Machine-learning estimates, not calculations

- R-3c LaCuO3 (10-14)/P4/mmm CoPt (001) junction: ML-r2SCAN+rVV10 work of separation per unit area 3.31 J/m²
- P-3m1 BaMg2P2(10-11) on P42/nmc ZrO2(100): ML-r2SCAN+rVV10 work of separation per unit area 1.07 J/m²
- Li (110) coating on CuAl2-type Ni2B (112): ML-r2SCAN+rVV10 (remark: this method has passed no lab check, and failed one on pairs that react) interface separation energy 2.78 J/m²
- P-3m1 MgBe2N2 (0001)/P6_3/mmc ScAl3C3 (0001) junction: ML-r2SCAN+rVV10 work of separation per unit area 0.89 J/m²
- P4/mbm Mo3B2 (110)/P-62m Pd2Si (10-10) junction: ML-r2SCAN+rVV10 work of separation per unit area 4.23 J/m²
- I4/mcm Co2B (110)/I222 Ag2BaSnSe4 (010) junction: ML-r2SCAN+rVV10 (remark: this method failed a lab check: work of separation) work of separation per unit area 2.24 J/m²
- P6_3/mmc Ru (10-11)/P6_3/mmc Os (0001) junction: ML-r2SCAN+rVV10 work of separation per unit area 6.33 J/m²
- P6_3mc AlN (0001)B/Fm-3m KCl (100) junction: ML-r2SCAN+rVV10 work of separation per unit area 0.77 J/m²